At the ML-r2SCAN meta-GGA level, a neutral vacant Ca site (VCa) in Ca<sub>2</sub>AuCd<sub>3</sub>As<sub>4</sub> (P-3m1) (Ca-rich) shows a formation enthalpy of 4.76 eV.
According to ML-r2SCAN meta-GGA, a neutral Zr vacancy in YZrSi (I4/mmm) (Zr-rich) has a formation enthalpy of 2.36 eV.
According to ML-r2SCAN meta-GGA, a neutral vacant Ca site (VCa) in CaCdIn (Pnma) (Ca-rich) has a formation enthalpy of 2.26 eV.
At the ML-r2SCAN meta-GGA level, a neutral vacant Tb site (VTb) in TbReB<sub>4</sub> (Pbam) (Tb-rich) shows a formation enthalpy of 5.19 eV.